crystal	method	remark	ideal work of separation [J m-2]
Ir(111) on KCl(110) (rock salt structure)	ML-r²SCAN+rVV10	this method failed a lab check	0.52